Neither calculated nor measured, every value below is a machine-learned model's estimate of what the named method would find. Some random noise has been added.

If ML-predicted HSE06 is used for Ga on Si's site next to N on Ge's site in zinc-blende SiGe (F-43m, an ordered alloy), the resulting binding energy (neutral defects, > 0 is attractive) is 1.18 eV.
If you need the trapping energy (energy released when the neutral cluster binds one more neutral interstitial) for a vacant site bordered by three Ga in substitutional positions in diamond cubic Si (No. 227) with the Cu interstitial attached, ML-predicted HSE06 gives about 2.0 eV.
The ML-predicted HSE06 prediction for the binding energy (positive if they attract) (between neutral defects) of the Re_Si–Al_i pair in zinc-blende Si0.5Ge0.5 (F-43m, no. 216, chemically ordered alloy) is 2.7 eV.
ML-predicted HSE06 pairing energy for neutral pair from neutral constituents (> 0 is attractive) for Ga on Ge's site next to Ni on Ge's site in diamond-cubic Ge (Fd-3m): 0.18 eV.
Within ML-predicted HSE06, the pair binding energy (positive means attraction) for neutral defects for Ga on Si's site next to interstitial S in diamond cubic Si (Fd-3m) comes to 0.8 eV.
In ML-predicted HSE06, the binding energy E$_{b}$ for neutral defects (positive = bound) associated with Pt on Ge's site next to interstitial Mo in diamond-cubic Ge (Fd-3m) is 1.3 eV.
Modelling the Hf interstitial neighboring Sr at a substitutional site (Hf<sub>i</sub>–Sr<sub>Si</sub>) in diamond cubic Si with ML-predicted HSE06, one finds that the binding energy for neutral pair from neutral constituents (energy released on pairing) is 2.59 eV.
With the ML-predicted HSE06 functional, the complex binding energy (positive if bound) for neutral pair from neutral constituents for Al in an interstitial position neighboring Cu in an interstitial position (Alᵢ–Cuᵢ) in zinc-blende Si₀.₅Ge₀.₅ (ordered mixed crystal) works out to 0.35 eV.
Based on ML-predicted HSE06, the binding energy (positive if they attract) (between neutral defects) for the Ag_Ge–B_i pair in zinc-blende SiGe (ordered alloy structure) is estimated at 2.94 eV.
For the Re_Si-Be_Si complex in zinc-blende Si0.5Ge0.5 (compositionally ordered alloy), the ML-predicted HSE06 pairing energy (positive means attraction) for neutral pair from neutral constituents is about 0.6 eV.
Going by ML-predicted HSE06, the binding energy for neutral defects (positive means attraction) for a Bi-for-Ge substitution next to a Pt-for-Si substitution in zinc-blende Si0.5Ge0.5 (#216, compositionally ordered alloy) should be 1.9 eV.
Applied to a vacancy whose nearest neighbours include one Sb in silicon-I with the Al interstitial attached, ML-predicted HSE06 gives the trap binding energy (last interstitial only, all species neutral, positive if trapped) as about 5.4 eV.
